Properties predicted by machine learning for materials that may not exist:

| Compound | Theory | Unrelaxed separation energy per unit area [J m-2] |
|---|---|---|
| ML BiOI supported on Ag(100) | ML-r²SCAN+rVV10 | 0.50 |